Estimates for ideal, clean interfaces

{"formula": "tetragonal ditantalum boride (001)/tetragonal zirconium trialuminide (001)", "xc": "estimated r2SCAN+rVV10", "work of separation per unit area [J/m^2]": 4.3}
{"formula": "Pnma IrGe(001) on P4/mmm K2PtCl4(100)", "xc": "estimated r2SCAN+rVV10", "remark": "this method failed a lab check: work of separation", "work of separation per unit area [J/m^2]": 0.3}
{"formula": "thallium(0001)/bismuth oxide (−101) stack", "xc": "estimated r2SCAN+rVV10", "remark": "this method failed a lab check: a work of adhesion's change between two substrates", "interface separation energy [J/m^2]": 0.6}
{"formula": "trigonal lanthanum oxide (01-11)/cubic lithium telluride (111)", "xc": "estimated r2SCAN+rVV10", "work of separation per unit area [J/m^2]": 0.7}
{"formula": "hexagonal gallium nitride (10-10)/cubic lead selenide (100)", "xc": "estimated r2SCAN+rVV10", "work of separation per unit area [J/m^2]": 0.9}
{"formula": "palladium(111)/yttrium monosilicide (010) stack", "xc": "estimated r2SCAN+rVV10", "remark": "this method has passed no lab check, and failed one on pairs that react", "interface separation energy [J/m^2]": 3.6}
{"formula": "gold(111)/N-terminated ditantalum nitride (11−21) stack", "xc": "estimated r2SCAN+rVV10", "remark": "this method has passed no lab check, and failed one on pairs that react", "interface separation energy [J/m^2]": 1.5}
{"formula": "hexagonal gallium nitride (11-20)/cubic Cu₃VS₄(110)", "xc": "estimated r2SCAN+rVV10", "work of separation per unit area [J/m^2]": 0.9}
{"formula": "cubic Ba₃SnO(100)/orthorhombic Ru₅Si₃(100)", "xc": "estimated r2SCAN+rVV10", "work of separation per unit area [J/m^2]": 2.4}
{"formula": "cubic sodium iodide (100)/cubic lanthanum phosphide (100)", "xc": "estimated r2SCAN+rVV10", "work of separation per unit area [J/m^2]": 0.3}
{"formula": "Fd-3m ZnRh2O4(100) on F-43m HfPdSn(110)", "xc": "estimated r2SCAN+rVV10", "work of separation per unit area [J/m^2]": 3.4}
{"formula": "hexagonal magnesium diboride (10-10)/hexagonal niobium diboride (10-11)", "xc": "estimated r2SCAN+rVV10", "work of separation per unit area [J/m^2]": 3.3}
{"formula": "cubic CoGa(111)/hexagonal AuSn(10-10)", "xc": "estimated r2SCAN+rVV10", "work of separation per unit area [J/m^2]": 2.6}
{"formula": "tetragonal Hf₅Te₄(110)/cubic LaNi₂(100)", "xc": "estimated r2SCAN+rVV10", "work of separation per unit area [J/m^2]": 1.9}
{"formula": "monoclinic barium dititanate (10-1)/cubic silver bromide (110)", "xc": "estimated r2SCAN+rVV10", "work of separation per unit area [J/m^2]": 0.8}
{"formula": "Fm-3m Pt(110) on P-6m2 TaN(11-20)", "xc": "estimated r2SCAN+rVV10", "work of separation per unit area [J/m^2]": 4.8}